monoclinic Ac3Lu3BRhO12 (Cc, No. 9) was studied in ML-HSE06, where its predicted band-gap energy equals 3.45 eV.
Li2NiMn3O8 (P4332) was studied in ML-HSE06, where its predicted band-gap energy equals 3.28 eV.